Learned estimates of DFT results for real and hypothetical materials (not first-principles results)

- Hf4Ti2IrRu2S18 [Cmc21]: ML-r2SCAN+rVV10 density of states at the Fermi level 0.180 per eV per atom
- SrBiBS4 [P-1]: ML-HSE06 hybrid DFT estimated direct gap Eg^dir 2.83 eV
- Rb2KAgSe2 [F222]: ML-r2SCAN+rVV10 shifted to the HSE06 gap index of refraction at 589 nm 2.11
- Zn2CoBi2Rh4O12 [P21], neutral Rh vacancy, Rh-rich: ML-r2SCAN meta-GGA ΔM_net 1.80 Bohr magnetons
- V10Ni6P [P-31m]: ML-r2SCAN meta-GGA P-wave velocity VP 6.76 km s⁻¹
- LaRh2Pt2 [Fddd]: ML-r2SCAN meta-GGA intensity reflection coefficient at 550 nm 60.9 %
- Mg3Al2Zn3Ga4Fe4 [P4/mmm]: ML-r2SCAN meta-GGA absorptance averaged over the solar spectrum in the opaque limit 38.9 %
- Ti3Ni4S2Sb2 [I-42m]: ML-r2SCAN meta-GGA largest thin-film piezoelectric coefficient e31,f 0.338 C m⁻²
- Sc8Zn3Pt3O8 [P-1]: ML-r2SCAN+U phonon contribution to the Helmholtz free energy (T = 1000 K) -286 meV atom⁻¹
- SrLa23Al72 [P-6m2]: ML-r2SCAN meta-GGA density of states at the Fermi level 0.362 per eV per atom
- Tl4Zn2HgO4 [C2/m]: ML-r2SCAN+U magnetic moment 0.000 μ_B/atom
- LiCoTe4O8 [Pmmn]: ML-r2SCAN meta-GGA site magnetic moment (max.) 2.51 Bohr magnetons